{"compound": "WSi3 on amorphous HfO2 with 2 O/nm² between them", "method": "ML-DFT-r2SCAN", "remark": "a learned potential made the glass", "unrelaxed work of separation [J/m²]": 2.49}
{"compound": "Pb3Co electrode on a-HfO2", "method": "ML-DFT-r2SCAN", "remark": "a learned potential made the glass", "unrelaxed work of separation [J/m²]": 0.24}
{"compound": "Sn3Ni on amorphous Al2O3", "method": "ML-DFT-r2SCAN", "remark": "a learned potential made the glass", "unrelaxed work of separation [J/m²]": 0.35}
{"compound": "Ta3Ni electrode on a-HfO2", "method": "ML-DFT-r2SCAN", "remark": "a learned potential made the glass", "unrelaxed work of separation [J/m²]": 3.27}
{"compound": "AlSc on amorphous Al2O3", "method": "ML-DFT-r2SCAN", "remark": "a learned potential made the glass", "unrelaxed work of separation [J/m²]": 2.86}
{"compound": "Re electrode on a-SiO2", "method": "ML-DFT-r2SCAN", "remark": "a learned potential made the glass", "unrelaxed work of separation [J/m²]": 1.35}
{"compound": "crystalline Al3Ca on amorphous HfO2 with 4.5 O/nm² between them", "method": "ML-DFT-r2SCAN", "remark": "a learned potential made the glass", "unrelaxed work of separation [J/m²]": 2.81}
{"compound": "CoV electrode on a-Al2O3", "method": "ML-DFT-r2SCAN", "remark": "a learned potential made the glass", "unrelaxed work of separation [J/m²]": 2.25}
{"compound": "Ta3Au on amorphous ZrO2", "method": "ML-DFT-r2SCAN", "remark": "a learned potential made the glass", "unrelaxed work of separation [J/m²]": 2.90}
{"compound": "NbOs electrode on a-SiO2", "method": "ML-DFT-r2SCAN", "remark": "a learned potential made the glass", "unrelaxed work of separation [J/m²]": 1.95}
{"compound": "Tc3Cr electrode on a-ZrO2", "method": "ML-DFT-r2SCAN", "remark": "a learned potential made the glass", "unrelaxed work of separation [J/m²]": 2.82}
{"compound": "TcCd on amorphous ZrO2", "method": "ML-DFT-r2SCAN", "remark": "a learned potential made the glass", "unrelaxed work of separation [J/m²]": 0.70}